1. Pd2La4O(103) slab in No. 139: ML-r²SCAN E_surf 0.86 J m-2
2. Mg2ZnO3 in Pnma, interstitial O: ML-r2SCAN with HSE06 band edges (remark: further charges may be stable) (+/0) charge transition level above the VBM 0.63 eV
3. In0.5Al0.25Ga0.25As/InxAl1−xAs (x = 0.25) heterojunction, (001) orientation, at the in-plane lattice constant of InP: ML-HSE06 + spin-orbit coupling (remark: this method failed a lab check) valence band step from In0.25Al0.75As to In0.5Al0.25Ga0.25As 0.18 eV
4. δ-Ni2Si(100) on orthorhombic SrSi6N8(100): ML-r2SCAN+rVV10 with HSE06 band edges (remark: this method failed a lab check) electron injection barrier 2.23 eV